Rough figures, taken from calculations and perturbed at random

formula & symmetry & case & theory & (1+/0) thermodynamic transition level above the valence band edge [eV] \\
\hline
cubic BN & F-43m & complex formed by a substitutional magnesium impurity at the boron site and a substitutional sulfur impurity at the nitrogen site & approximate hybrid DFT (HSE06) & 0.16 \\